Within ML-r²SCAN, Bi3Pd on amorphous ZrO2 (remark: a learned potential made the glass) is found to have a unrelaxed work of separation of 0.14 J/m².
Pt3Al on top of amorphous ZrO2 was studied in ML-r²SCAN (remark: a learned potential made the glass), where its unrelaxed work of separation equals 1.85 J/m².
crystalline PtW on top of amorphous Al2O3 was studied in ML-r²SCAN (remark: a learned potential made the glass), where its unrelaxed work of separation equals 2.37 J/m².
PbSb on top of amorphous ZrO2 was studied in ML-r²SCAN (remark: a learned potential made the glass), where its unrelaxed work of separation equals 0.21 J/m².
Within ML-r²SCAN, crystalline IrMo on amorphous HfO2 with 2 O/nm² between them (remark: a learned potential made the glass) is found to have a unrelaxed work of separation of 2.91 J/m².
largely disordered LaTc on top of amorphous HfO2, with 2 interfacial O atoms per nm² was studied in ML-r²SCAN (remark: a learned potential made the glass), where its unrelaxed work of separation equals 3.48 J/m².
Within ML-r²SCAN, Tl3Cr on top of amorphous HfO2 (remark: a learned potential made the glass) is found to have a unrelaxed work of separation of 0.53 J/m².
Within ML-r²SCAN, CuLa on top of amorphous SiO2 (remark: a learned potential made the glass) is found to have a unrelaxed work of separation of 2.47 J/m².
largely disordered AlZr on top of amorphous Al2O3, with 4.5 interfacial O atoms per nm² was studied in ML-r²SCAN (remark: a learned potential made the glass), where its unrelaxed work of separation equals 2.55 J/m².
Within ML-r²SCAN, crystalline TiWN2 on top of amorphous SiO2 (remark: a learned potential made the glass) is found to have a unrelaxed work of separation of 1.07 J/m².
Y3Co on top of amorphous HfSiO4 was studied in ML-r²SCAN (remark: a learned potential made the glass), where its unrelaxed work of separation equals 2.94 J/m².
HfTl on top of amorphous HfO2, with 4.5 interfacial O atoms per nm² was studied in ML-r²SCAN (remark: a learned potential made the glass), where its unrelaxed work of separation equals 3.50 J/m².
Ni3Pt on top of amorphous HfSiO4 was studied in ML-r²SCAN (remark: a learned potential made the glass), where its unrelaxed work of separation equals 1.07 J/m².
Within ML-r²SCAN, PtZn on amorphous HfO2 (remark: a learned potential made the glass) is found to have a unrelaxed work of separation of 1.48 J/m².
Within ML-r²SCAN, largely disordered Sc3Ir on top of amorphous HfO2, with 7 interfacial O atoms per nm² (remark: a learned potential made the glass) is found to have a unrelaxed work of separation of 3.82 J/m².
Within ML-r²SCAN, crystalline AlMo on top of amorphous HfO2 (remark: a learned potential made the glass) is found to have a unrelaxed work of separation of 2.43 J/m².
Within ML-r²SCAN, CaCr on top of amorphous Al2O3 (remark: a learned potential made the glass) is found to have a unrelaxed work of separation of 2.64 J/m².
Within ML-r²SCAN, AlMg on amorphous ZrO2 (remark: a learned potential made the glass) is found to have a unrelaxed work of separation of 2.01 J/m².
Within ML-r²SCAN, largely disordered Y3Rh on amorphous SiO2 (remark: a learned potential made the glass) is found to have a unrelaxed work of separation of 3.59 J/m².
crystalline Au3TiN4 on top of amorphous Al2O3 was studied in ML-r²SCAN (remark: a learned potential made the glass), where its unrelaxed work of separation equals 1.41 J/m².
Within ML-r²SCAN, RhW on top of amorphous HfO2 (remark: a learned potential made the glass) is found to have a unrelaxed work of separation of 2.35 J/m².
Within ML-r²SCAN, largely disordered Au3Ca on amorphous SiO2 (remark: a learned potential made the glass) is found to have a unrelaxed work of separation of 1.43 J/m².
crystalline HfNbN2 on amorphous HfO2 with 4.5 O/nm² between them was studied in ML-r²SCAN (remark: a learned potential made the glass), where its unrelaxed work of separation equals 5.12 J/m².
V3Hf on top of amorphous HfO2, with 4.5 interfacial O atoms per nm² was studied in ML-r²SCAN (remark: a learned potential made the glass), where its unrelaxed work of separation equals 3.48 J/m².